Learned estimates of DFT results for known or invented materials:

- CaAl2Sn6O16·5H2O [P21]: ML-r²SCAN bulk modulus 111 GPa
- Au2InSn3 [Pn-3m]: ML-r²SCAN bulk modulus 70 GPa